ML-r2SCAN+rVV10 gives cubic Mg₇Y₁₄GeSe₃₁ (Pm-3m, cubic) a hole effective mass mp* of 1.89 m₀.